BaZrO<sub>3</sub>–PbHfO<sub>3</sub> heterointerface, strained to BaHf<sub>0.75</sub>Sn<sub>0.25</sub>O<sub>3</sub> (001) by an ML model of a dielectric-dependent hybrid + SOC (remark: this method failed a lab check) => conduction band offset of PbHfO<sub>3</sub> with respect to BaZrO<sub>3</sub> -0.78 eV
AgNbO<sub>3</sub>–KTaO<sub>3</sub> heterointerface, strained to Y<sub>0.5</sub>Bi<sub>0.5</sub>ScO<sub>3</sub> (001) by an ML model of a dielectric-dependent hybrid + SOC (remark: this method failed a lab check) => conduction band offset of KTaO<sub>3</sub> with respect to AgNbO<sub>3</sub> 0.65 eV
β-Ga<sub>1.25</sub>Al<sub>0.75</sub>O<sub>3</sub>–β-Al<sub>1.5</sub>In<sub>0.25</sub>Ga<sub>0.25</sub>O<sub>3</sub> heterointerface, strained to β-AlIn<sub>0.25</sub>Ga<sub>0.75</sub>O<sub>3</sub> (−201) by an ML model of a dielectric-dependent hybrid + SOC (remark: this method failed a lab check) => conduction band offset of β-Al<sub>1.5</sub>In<sub>0.25</sub>Ga<sub>0.25</sub>O<sub>3</sub> with respect to β-Al<sub>0.75</sub>Ga<sub>1.25</sub>O<sub>3</sub> 0.44 eV
β-Al0.75Ga1.25O3/β-Al1.25Ga0.75O3 on β-Ga2O3(001) by an ML model of a dielectric-dependent hybrid + SOC (remark: this method failed a lab check) => conduction band offset of β-Al<sub>1.25</sub>Ga<sub>0.75</sub>O<sub>3</sub> with respect to β-Al<sub>0.75</sub>Ga<sub>1.25</sub>O<sub>3</sub> 0.46 eV